According to ML-r²SCAN, amorphous SiCaBOxNy (Si:Ca:B = 58:30:12, O:N = 34:66) (remark: a learned potential made the glass) has a static dielectric constant of 10.
At the ML-r²SCAN level, amorphous Sn0.73Mg0.27O1.73 (remark: a learned potential made the glass) shows a static dielectric constant of 14.
At the ML-r²SCAN level, amorphous B89Si6Mo5 oxide (remark: a learned potential made the glass) shows a static dielectric constant of 3.9.
At the ML-r²SCAN level, amorphous Ga0.87Si0.03Te0.1 (remark: a learned potential made the glass) shows a static dielectric constant of 20.